Surrogate-model predictions

rutile RuO₂ (110) covered by cubic HfN (100) by estimated r²SCAN+rVV10 => work of interfacial separation 4.1 J/m^2
body-centered tetragonal In (110) covered by cubic LaNi₂ (100) by estimated r²SCAN+rVV10 => work of interfacial separation 2.4 J/m^2
antifluorite Mg₂Si (110) covered by orthorhombic GeSe (100) by estimated r²SCAN+rVV10 => work of interfacial separation 0.9 J/m^2
rhombohedral Y₂C (10-14) covered by B2 ErMg (110) by estimated r²SCAN+rVV10 => work of interfacial separation 1.8 J/m^2
α-Ga (001) covered by trigonal Co₂AlSi₂ (01-11) by estimated r²SCAN+rVV10 => work of interfacial separation 1.9 J/m^2
antiperovskite Ti₃InN (110) covered by cubic VN (100) by estimated r²SCAN+rVV10 => work of interfacial separation 3.9 J/m^2
hexagonal LaGa₂ (0001) covered by TaN (10-10) [P-6m2] by estimated r²SCAN+rVV10 => work of interfacial separation 2.8 J/m^2
trigonal ThCu₂P₂ (0001) covered by hcp Lu (0001) by estimated r²SCAN+rVV10 (remark: this method failed a lab check: work of separation) => work of interfacial separation 2.9 J/m^2
trigonal La₂O₃ (0001) covered by cubic SrTl (100) by estimated r²SCAN+rVV10 (remark: this method failed a lab check: work of separation) => work of interfacial separation 0.8 J/m^2
tetragonal PdHg (110) covered by delafossite PtCoO₂ (11-20) by estimated r²SCAN+rVV10 => work of interfacial separation 1.8 J/m^2
Fm-3m Au(100) on Pm-3m Ni3Ge(111) by estimated r²SCAN+rVV10 => work of interfacial separation 3 J/m^2
hexagonal NbN (10-11) covered by hexagonal AlB₂ (0001) by estimated r²SCAN+rVV10 => work of interfacial separation 4.1 J/m^2
hexagonal TaSi₂ (10-10) covered by WC-type ZrTe (11-20) by estimated r²SCAN+rVV10 => work of interfacial separation 2.6 J/m^2
TiSi₂ (111) [Fddd] covered by hexagonal TaS₂ (0001) by estimated r²SCAN+rVV10 => work of interfacial separation 0.9 J/m^2
Fdd2 PdF4(100) on R-3 La4Ti3O12(0001) by estimated r²SCAN+rVV10 => work of interfacial separation 1.8 J/m^2
tetragonal Sn (110) covered by C15 NdMg₂ (111) by estimated r²SCAN+rVV10 => work of interfacial separation 2.2 J/m^2